{"compound": "SnS (tin monosulfide)", "space_group": "P213, No. 198", "method": "ML-DFT (r2SCAN)", "electronic contribution to the dielectric constant": 9.4}
{"compound": "PaSn3SbSe5O3", "space_group": "P21/m, No. 11", "method": "ML-hybrid DFT (HSE06)", "electronic contribution to the dielectric constant": 9.8}
{"compound": "Be2ZrF8", "space_group": "C2/m", "method": "ML-DFT (r2SCAN)", "electronic contribution to the dielectric constant": 2.09}
{"compound": "C14H9ClN4O2", "space_group": "P21, No. 4", "method": "ML-hybrid DFT (HSE06)", "electronic contribution to the dielectric constant": 3.10}
{"compound": "SrBe2N2", "space_group": "I4/mcm, No. 140", "method": "ML-DFT (r2SCAN)", "electronic contribution to the dielectric constant": 4.58}
{"compound": "Ca3NiTa2O9", "space_group": "P-3m1, No. 164", "method": "ML-hybrid DFT (HSE06)", "electronic contribution to the dielectric constant": 4.09}
{"compound": "K3GaF6 (potassium hexafluorogallate)", "space_group": "Fmmm, No. 69", "method": "ML-hybrid DFT (HSE06)", "electronic contribution to the dielectric constant": 1.90}
{"compound": "HgZn3Se4", "space_group": "P-43m, No. 215", "method": "ML-r²SCAN and r²SCAN+rVV10", "electronic contribution to the dielectric constant": 7.42}
{"compound": "ZrPdF6", "space_group": "P2/c, No. 13", "method": "ML-r²SCAN and r²SCAN+rVV10", "electronic contribution to the dielectric constant": 2.75}
{"compound": "NaRbSeF6", "space_group": "P-31c, No. 163", "method": "ML-hybrid DFT (HSE06)", "electronic contribution to the dielectric constant": 2.09}
{"compound": "SrSnS3", "space_group": "R-3, No. 148", "method": "ML-DFT (r2SCAN)", "optical dielectric constant calculated with r2SCAN": 5.74}
{"compound": "Ga11O15N", "space_group": "P1, No. 1", "method": "ML-r²SCANh", "electronic contribution to the dielectric constant": 3.74}
{"compound": "ScGa2N3", "space_group": "Pmn21", "method": "ML-r²SCAN and PBEsol+U", "electronic contribution to the dielectric constant": 6.51}
{"compound": "LaBiSe3", "space_group": "Cmcm, No. 63", "method": "ML-hybrid DFT (HSE06)", "electronic contribution to the dielectric constant": 11.0}
{"compound": "SrMg4O5", "space_group": "R-3m, No. 166", "method": "ML-r²SCANh", "electronic contribution to the dielectric constant": 3.20}
{"compound": "Ac3Ce3Be5C2N13", "space_group": "P21/m, No. 11", "method": "ML-DFT (r2SCAN)", "electronic contribution to the dielectric constant": 8.3}
{"compound": "AgAuS", "space_group": "Cmcm", "method": "ML-hybrid DFT (HSE06)", "electronic contribution to the dielectric constant": 7.22}
{"compound": "CaSbO2Br", "space_group": "P-1, No. 2", "method": "ML-DFT (r2SCAN)", "optical dielectric constant calculated with r2SCAN": 3.91}
{"compound": "GaYO3", "space_group": "Cmcm", "method": "ML-DFT (r2SCAN)", "optical dielectric constant calculated with r2SCAN": 3.84}
{"compound": "AcSnSe3", "space_group": "P21/c, No. 14", "method": "ML-DFT (r2SCAN)", "optical dielectric constant calculated with r2SCAN": 7.52}
{"compound": "SrSnBr2F2", "space_group": "Pbam, No. 55", "method": "ML-DFT (r2SCAN)", "electronic contribution to the dielectric constant": 3.60}
{"compound": "Zn3NiSb2O9", "space_group": "P63/mmc, No. 194", "method": "ML-r²SCAN+U and HSE06", "electronic contribution to the dielectric constant": 3.84}
{"compound": "Ca3SiO4Cl2", "space_group": "P-1, No. 2", "method": "ML-HSE06, on the structure from r²SCAN+rVV10", "ε∞ (HSE06)": 2.86}
{"compound": "NiF3 (nickel trifluoride)", "space_group": "R-3, No. 148", "method": "ML-PBEsol+U", "electronic contribution to the dielectric constant": 4.74}